Estimated by a model fitted to DFT

crystal & theory & remark & ideal work of separation [J/m^2] \\
\hline
F-43m ZnTe(110) on R-3m B(10-11) & surrogate r²SCAN+rVV10 & - & 1.66 \\
LaCu$_{2}$(10-11) [P6/mmm]/TaNi$_{3}$(010) [Pmmn] junction & surrogate r²SCAN+rVV10 & - & 3.47 \\
SrPd$_{5}$(0001) [P6/mmm]/NdMg$_{2}$(111) [Fd-3m] junction & surrogate r²SCAN+rVV10 & - & 3.82 \\
NaCl(110) [Fm-3m]/AgInO$_{2}$(01-12) [R-3m] junction & surrogate r²SCAN+rVV10 & - & 0.59 \\
6H SiC(0001)B on C2/m MnPS3(001) & surrogate r²SCAN+rVV10 & - & 0.76 \\
Co(100) [Fm-3m]/W$_{2}$C(111) [Pbcn] junction & surrogate r²SCAN+rVV10 & - & 4.56 \\
Ta$_{3}$S$_{2}$(010) [Aem2]/RbNdSe$_{2}$(10-14) [R-3m] junction & surrogate r²SCAN+rVV10 & this method failed a lab check: work of separation & 0.39 \\
PdAs$_{2}$(100) [Pa-3]/CrO$_{2}$(110) [P4$_{2}$/mnm] junction & surrogate r²SCAN+rVV10 & - & 1.45 \\
NbN(10-11) [P-6m2]/ScNi$_{2}$(100) [Fd-3m] junction & surrogate r²SCAN+rVV10 & - & 3.31 \\
Fm-3m LaP(100) on Fm-3m BaO(100) & surrogate r²SCAN+rVV10 & - & 0.63 \\
Pm-3m Ni3Ge(111) on R-3m PdCoO2(0001) & surrogate r²SCAN+rVV10 & - & 4.49 \\
Fm-3m Co(110) on Pnma CuSbS2(001) & surrogate r²SCAN+rVV10 & this method failed a lab check: work of separation & 2.3 \\
C2/m TiO(201) on P4mm BaTiO3(110) & surrogate r²SCAN+rVV10 & this method failed a lab check: work of separation & 2.17 \\
TiSi(110) [Pnma]/HfSiS(001) [P4/nmm] junction & surrogate r²SCAN+rVV10 & - & 0.82 \\
Ga(010) on IrO2(101) (rutile structure) & surrogate r²SCAN+rVV10 & this method has passed no lab check, and failed one on pairs that react & 3.17 \\
ZrTe(10-10) [P-6m2]/Y$_{3}$Ge$_{5}$(011) [Fdd2] junction & surrogate r²SCAN+rVV10 & - & 0.84 \\